# Estimates from a network trained on simulations (not calculations)

Calculations on a zirconium-site vacancy in Ba$_{7}$Zr(BO$_{3}$)$_{6}$ (R$\bar{3}$, No. 148) (under the most favorable growth conditions for the defect) with ML-r2SCAN with HSE06 band edges (remark: further charges may be stable) yield a formation energy with the Fermi level at midgap of 0.56 eV. Calculations on a boron-for-sulfur substitution in Mg$_{2}$ZnSeS$_{2}$ (Cmc2$_{1}$, No. 36) (under the most favorable growth conditions for the defect) with ML-r2SCAN with HSE06 band edges (remark: further charges may be stable) yield a formation energy with the Fermi level at midgap of 3.40 eV. With ML-r2SCAN+rVV10 with HSE06 band edges, we obtain for a molybdenum-site vacancy in TbMnMo$_{5}$S$_{8}$ (P1, No. 1) (under the most favorable growth conditions for the defect) (remark: further charges may be stable) a formation energy with the Fermi level at midgap of 2.08 eV. Calculations on interstitial H in InGa7N8 (Cm) (in the growth that favours it most) with ML-r2SCAN with HSE06 band edges (remark: further charges may be stable) yield a formation energy with the Fermi level at midgap of 1.30 eV. With an ML model of the study of a defect (r2SCAN, against HSE06's band edges), we obtain for the hydrogen interstitial in ZnP$_{2}$ (P2$_{1}$/c, No. 14) (remark: further charges may be stable) a mid-gap defect formation energy in the most favourable chemical-potential limit of 1.74 eV. Calculations on barium on the zinc site in Ba$_{2}$Zn(GaO$_{3}$)$_{2}$ (C2/m, No. 12) (under the most favorable growth conditions for the defect) with ML-r2SCAN with HSE06 band edges (remark: further charges may be stable) yield a formation energy with the Fermi level at midgap of 2.39 eV. Calculations on Ir on O's site in Sr3Y2O6 (I4/mmm) with an ML model of the study of a defect (r2SCAN, against HSE06's band edges) (remark: further charges may be stable) yield a mid-gap defect formation energy in the most favourable chemical-potential limit of 2.58 eV. With an ML model of the study of a defect (r2SCAN, against HSE06's band edges), we obtain for the nitrogen interstitial in ScHf$_{2}$O$_{4}$(AsO$_{4}$) (I$\bar{4}$2m, No. 121) (remark: further charges may be stable) a mid-gap defect formation energy in the most favourable chemical-potential limit of 5.72 eV. Calculations on an aluminum-for-copper substitution in LaCuO$_{2}$ (R$\bar{3}$m, No. 166) (under the most favorable growth conditions for the defect) with ML-r2SCAN with HSE06 band edges (remark: further charges may be stable) yield a formation energy with the Fermi level at midgap of 4.63 eV. Calculations on a lanthanum-for-calcium substitution in CaAs$_{2}$O$_{6}$ (P$\bar{3}$1m, No. 162) (under the most favorable growth conditions for the defect) with ML-r2SCAN with HSE06 band edges (remark: further charges may be stable) yield a formation energy with the Fermi level at midgap of -0.26 eV. Calculations on a vanadium-for-aluminum substitution in Nb$_{3}$Al$_{3}$SeO$_{14}$ (P2$_{1}$, No. 4) with an ML model of the study of a defect (r2SCAN, against HSE06's band edges) (remark: further charges may be stable) yield a mid-gap defect formation energy in the most favourable chemical-potential limit of 0.24 eV. Calculations on interstitial Te in Bi2Te3 (R-3m) (in the growth that favours it most) with ML-r2SCAN+rVV10 with HSE06 band edges (remark: further charges may be stable) yield a formation energy with the Fermi level at midgap of 1.74 eV.